Estimated by a model fitted to DFT

formula  functional  remark  work of separation (WoS) [J/m2]
trigonal La2O2Se(0001)/trigonal Ac2O3(0001) interface  surrogate r²SCAN+rVV10  -  2.02
Pnma Pt2Ge3(001) on P63/mmc YSF(0001)  surrogate r²SCAN+rVV10  this method failed a lab check: work of separation  0.58